Formula, Symmetry, System, Method, Remark, Result
Li21Ca17MgIn3Cu28, Imm2, -, ML-r2SCAN, -, reflectance (λ = 650 nm) 78.7 %
La4N2S3, C2/c, "N_S defect, growth conditions giving the lowest defect formation energy", ML-r2SCAN+rVV10 with HSE06 band edges, further charges may be stable, defect formation energy at the valence band maximum (q = +2) -0.19 eV
Rb2YLuHg2S6, P-4, -, ML-r2SCAN+rVV10, -, cohesive energy (E_coh) 3.99 eV per atom
FeZnAu4, P4/mmm, -, ML-r2SCAN, "probably metallic, and in good metals electrons carry most of the heat", κ_min 0.512 W/(m·K)
GaMg2VO6, Cmcm, -, ML-GW (G0W0@r2SCAN), -, predicted minimum direct band gap with spin-orbit coupling 5.93 eV
Y10SnPt7Rh3S3, Pm, -, ML-r2SCAN, -, maximum plasma frequency 3.64 eV
SrCaPd2In4, Amm2, -, ML-r2SCAN, -, reflectance (λ = 633 nm) 53.2 %
AgBSe2, C2/m, -, ML-r2SCAN+rVV10 shifted to the HSE06 gap, -, birefringence at a wavelength of 589 nm 0.66
Dy2YCo6Sn5, P2/m, -, ML-r2SCAN, -, electronic density of states at the Fermi level N(EF) 0.556 per eV per atom
CaCo2GeAs, I4mm, -, ML-r2SCAN, -, luminous transmittance T_lum for a 10 nm thin film 35.9 %
NaBiCdBr6, P-1, -, ML-r2SCAN+rVV10, -, energy spacing of the two uppermost valence bands 0.032 eV
Cu2NiPtAl4, Amm2, -, ML-r2SCAN, -, "ε″ (interband, 1.5 eV) 17.8"
FeCoNiPd, Pmmm, -, ML-r2SCAN, -, interband ε2 averaged over 800–2500 nm 26.4
β-divanadium hydride, C2/m, -, ML-r2SCAN, -, "abs. cross section per particle volume (small sphere in water, 400–700 nm) 10.8 μm²/μm³"
GaO (gallium(II) oxide), R3m, -, ML-r2SCAN, -, non-SOC r2SCAN band gap 1.86 eV
Ac2Sm3Ti2Si15Ni3, P-421m, -, ML-r2SCAN, -, solar absorptivity of the opaque material 43.1 %
PmDySn3, Cmmm, -, ML-r2SCAN, 4f moments left out, magnetic moment 0.000 μB per atom
SrAlO3, P21/m, -, ML-r2SCAN+U, -, predicted minimum vertical gap between the valence and conduction bands 3.37 eV
TiTaC, R-3m, -, ML-r2SCAN, -, single-crystal elastic constant C12 117 GPa
Y12Ni6Pd, Im-3, -, ML-r2SCAN, -, saturation magnetisation μ_0M_s 0.042 T
Mg3MnFeCu3Pt4, P4/mmm, -, ML-r2SCAN, -, d ln μ/d ln V of the magnetic moment μ 0.38
KAl5S8, C2/m, calculated at 300 K, ML-r2SCAN, -, heat capacity at constant volume (Cv) 1.83 MJ/(m³ K)
SrAuBi, P63mc, -, ML-r2SCAN+rVV10, -, crystallographic density Dx 9.6 g cm⁻³
Ba2AgMg3, Cm, -, ML-r2SCAN, -, single-crystal elastic constant C66 9.5 GPa